Estimated by a model fitted to DFT

crystal & method & work of separation per unit area [J m-2] \\
\hline
Fm-3m Pt(110) on Pm-3m FeNi3(110) & ML-r2SCAN+rVV10 & 4.68 \\